crystal  symmetry  case  functional  remark  result
Ga2CuAsS2  I-4m2  Co replacing Cu (Co_Cu), optimal growth conditions for forming the defect  ML-r2SCAN with HSE06 band edges  further charges may be stable  formation energy with Fermi level in mid gap 0.23 eV
melilite-type ZnPb2Si2O7  -  F at an interstitial site (F_i)  an ML model of the study of a defect (r2SCAN, against HSE06's band edges)  further charges may be stable  defect's formation energy in mid-gap, under the growth that favours it 0.72 eV
Ta3CoO8  P21/c  Br replacing O (Br_O), optimal growth conditions for forming the defect  ML-r2SCAN with HSE06 band edges  further charges may be stable  formation energy with Fermi level in mid gap 2.84 eV
HfO2  I-42d  Li at an interstitial site (Li_i), optimal growth conditions for forming the defect  ML-r2SCAN with HSE06 band edges  further charges may be stable  formation energy with Fermi level in mid gap -1.00 eV